Approximate values from a learned model for known or invented materials:

With ML-r2SCAN, we obtain for a neutral cobalt vacancy in Cu<sub>2</sub>CoGa<sub>12</sub>Ti<sub>12</sub>Sc<sub>3</sub> (Pmm2) (cobalt-rich environment) a ΔE<sub>f</sub> of 1.36 eV.

Calculations on a neutral beryllium vacancy in Be<sub>2</sub>SbN<sub>3</sub> (Cmc2<sub>1</sub>) (beryllium-rich environment) with ML-r2SCAN yield a ΔE<sub>f</sub> of 6.10 eV.

Calculations on a neutral Cu vacancy in Cu6Ag3Sb3Se4O8 (I-42m) (Cu-rich) with ML-r2SCAN+rVV10 yield a ΔE<sub>f</sub> of 0.20 eV.

Calculations on a neutral lanthanum vacancy in Cu<sub>4</sub>NiLa (P-6m2) (lanthanum-rich environment) with ML-r2SCAN yield a ΔE<sub>f</sub> of 3.22 eV.